Values estimated by a neural network for possibly hypothetical materials (not calculations):

ML-r2SCAN meta-GGA run on BaMoO₄ (barium molybdate) [I4₁/a], absolute temperature 300 K finished: frequency ω at which the normalized cumulative κL reaches 50% = 47.5 cm^-1
ML-r2SCAN meta-GGA run on yttrium nickel germanide YNi₂Ge [P6₃/mmc] finished: Im ε_inter at ħω = 1 eV = 17.4
ML-r2SCAN+rVV10 with HSE06 band edges run on ZnCN₂ (110) [I4̄2d]/TeO₃ (101̄1) [R3̄c] junction finished: band offset CBM(ZnCN₂) − CBM(TeO₃) = 3.65 eV
ML-r2SCAN+rVV10 shifted to the HSE06 gap run on cesium potassium thallium telluride CsKTl₂Te₂ [P3̄m1] finished: direct absorption coefficient at 589 nm = 1.0 per μm
ML-r2SCAN+rVV10 run on magnesium beryllium selenide MgBeSe₂ [I4̄2d] finished: phonon contribution to the Helmholtz free energy (T = 50 K) = 46.7 meV/atom
ML-r2SCAN meta-GGA run on Sc₄AlC₂Zn [P6̄m2] finished: ratio of bulk to shear moduli (K/G) = 1.66
ML-r2SCAN shifted to the HSE06 gap run on Ca₂ScGa₂AgF₁₀ [Cc] finished: refractive index at 589 nm for light polarized along c = 1.66
ML-r2SCAN meta-GGA run on Ni9Rh2Cu [Pm] finished: absorption cross section per unit volume of a small sphere in water from 700 to 1350 nm = 3.15 μm²/μm³